Rough figures, taken from calculations and perturbed at random

Formula  Space group  Case  Functional  Remark  Result
monoclinic HfO2  -  Li-S pair (Li(i)–S(O))  approximate HSE  some electrons of S_O–Li_i(0) may be the host's own; some electrons of S_O–Li_i(-1) may be the host's own; a level of S_O–Li_i may be missing  (0/1-) thermodynamic transition level above the valence band edge 5.38 eV
4H-SiC  P63mc, No. 186  O-Mg pair (O(C)–Mg(Si))  approximate HSE  -  E_bind (Fermi level at the valence band maximum, positive means attraction) 1.12 eV
wurtzite GaN  P63mc, No. 186  vacancy-B pair (V(Ga)–B(Ga))  approximate HSE  B_Ga–v_Ga can rearrange into a lower defect  (0/1-) thermodynamic transition level below the conduction band edge 1.81 eV
θ-Al2O3  C2/m  Mg on Al's site next to Mg on Al's site  approximate HSE  -  E_bind (Fermi level in the middle of the gap, positive means attraction) -0.76 eV
alpha-quartz SiO2  P3221  C on O's site next to N on O's site  approximate HSE  C_O–N_O(-1) has rearranged away from the named sites; C_O–N_O(-1) may not be converged  E_bind (C(O)^{0} + N(O)^{1-} -> (C(O)–N(O))^{1-}, positive means attraction) 0.73 eV
beta-Ga2O3  C2/m, No. 12  Ca-C pair (Ca(Ga)–C(O))  approximate HSE  the host may rearrange around C_O–Ca_Ga(+1); the host may rearrange around C_O(+2)  E_bind (C(O)^{2+} + Ca(Ga)^{1-} -> (C(O)–Ca(Ga))^{1+}, positive means attraction) 1.43 eV
wurtzite AlN  P63mc  B on Al's site next to C on N's site  approximate HSE  -  (0/1-) thermodynamic transition level below the conduction band edge 3.71 eV
ZnO  P63mc  Mg migration by the interstitial mechanism, wurtzite, charge +2  approximate r²SCAN  -  migration barrier within the (0 0 1) plane 0.98 eV
cubic Y2O3  -  Si-Hf pair (Si(Y)–Hf(Y))  approximate HSE  -  (0/1-) thermodynamic transition level above the valence band edge 5 eV
HfZrO4  Pc  Pt migration by the interstitial mechanism, ordered ferroelectric, charge +2  approximate r²SCAN  -  ΔE_m ([1 0 0] direction) 2.14 eV
cubic BN  F-43m, No. 216  interstitial He (He(i)) diffusion, zinc-blende, q=0  approximate r²SCAN  -  barrier to long-range migration in three dimensions 2.09 eV
β-Si3N4  -  P-Mg pair (P(Si)–Mg(Si))  approximate HSE  -  E_bind (Mg(Si)^{2-} + P(Si)^{1-} -> (Mg(Si)–P(Si))^{3-}, positive means attraction) -0.97 eV